Estimates, from a fitted model

# ML-estimated band gap E_g [eV]; ML-estimated Debye temperature [K]; ML-estimated Young's modulus [GPa]
H8O2SeS2Cl2N4 4.0, 235, 16.4
MgZnGe2As4 1.3, 306, 83
Sc2Bi(PO4)3 4.5, 469, 118
Fe2N0.1O2.9 2.1, 559, 195
LaAgSnS4 1.9, 244, 63
Bi0.8Sb1.2Se3 0.9, 171, 39.2
Ga1.9Sn0.1O3 4.9, 543, 211
Cd2SbN3 1.1, 342, 121
OBF 9.8, 388, 40.5
GeTe0.1Se0.9 0.9, 221, 46.5
SiSb0.4O0.6 1.2, 295, 57
EuAg2SnSe4 1.5, 158, 38.6
ordered Cs0.5Na0.5Br 6.6, 154, 20.6
ZnHg3S4 1.1, 189, 53
CsSmZnS3 (Cmcm) 3.2, 218, 46.8
Cs5Nd3Mg3Te10 2.2, 142, 27.2
Cs0.02Rb0.98LiZrS3 2.3, 268, 53
CsBaSmSe3 2.8, 179, 44.8
AgScSe2 (No. 225) 1.3, 218, 65
Sm0.9Ce0.1CuS2 1.9, 301, 97
EuFeTe0.06O2.94 1.9, 443, 201
NaBiSeO 1.1, 213, 59
CsV2AsTe10 0.48, 134, 22.6
AgISCl2 2.3, 130, 17.7
Sn0.2Pb2.8O4 2.4, 195, 53
Ti2AgSbS6 1.0, 260, 57
CsBi(SnSe3)2 1.3, 150, 29.6
LiZnPSe4 2.4, 221, 38.4
Br3Nd3O6W 3.3, 291, 110
Yb2BaO4 4.4, 351, 151
BaLi2HfSe4 2.5, 196, 43.3
CeErSe3 1.1, 228, 80